According to ML-DFT (r2SCAN), a (11-2)-oriented O5SbTi2 surface (C2/c, #15) has a surface energy of 0.6 J/m2.